Surrogate-model predictions

| Formula | Symmetry | Case | Method | Migration barrier [eV] |
|---|---|---|---|---|
| ZrO2 | P21/c | Cd migration by the interstitial mechanism, monoclinic, charge 0 | surrogate DFT-r2SCAN | 2.04 |
| ZnS | F-43m | V_Zn-mediated Re_Zn diffusion, zinc-blende, charge state +3 | ML-DFT-HSE06 | 2.24 |
| ZnSe | F-43m | diffusion of interstitial Ru, zinc-blende, charge state +2 | ML-estimated DFT-r2SCAN | 1 |
| MgO | Fm-3m | As migration by the interstitial mechanism, rock-salt, charge +5 | ML-DFT-r2SCAN | 3.04 |
| La2O3 | P-3m1 | Ag migration by the vacancy mechanism, hexagonal, on La's site, paired with a vacancy of La, charge -5 | ML-predicted DFT-r2SCAN | 1.34 |
| Y3Al5O12 | Ia-3d | Sn migration by the interstitial mechanism, garnet, charge +4 | surrogate DFT-r2SCAN | 1.62 |
| Ga2O3 | C2/m | H migration by the interstitial mechanism, β-phase, charge -1 | ML-DFT-HSE06 | 0.95 |
| NiSi | Pnma | V_Si-mediated Cu_Si diffusion, orthorhombic | estimated DFT-r2SCAN | 1.68 |
| SrTiO3 | I4/mcm | Lu migration by the interstitial mechanism, tetragonal, charge +3 | ML-predicted DFT-r2SCAN | 1.86 |
| Al2O3 | R-3c | Ru migration by the interstitial mechanism, corundum, charge 0 | ML-estimated DFT-r2SCAN | 2.46 |
| Pt | Fm-3m | Nb migration by the vacancy mechanism, fcc, on Pt's site, paired with a vacancy of Pt | ML-predicted DFT-r2SCAN | 1.47 |
| ZnO | P63mc | Pt migration by the interstitial mechanism, wurtzite, charge +2 | ML-predicted DFT-r2SCAN | 1.23 |